Estimates for ideal, clean interfaces

| crystal | method | remark | result |
|---|---|---|---|
| ζ-Fe2N-structured Mo2C(101)–Be(0001) interface | ML-predicted r2SCAN+rVV10 | this method has passed no lab check, and failed one on pairs that react | separation work 3.6 J m⁻² |
| P21/c Co2Al9(001) on Fm-3m Pt(110) | ML-predicted r2SCAN+rVV10 | - | ideal work of separation (W_sep) 5.65 J m⁻² |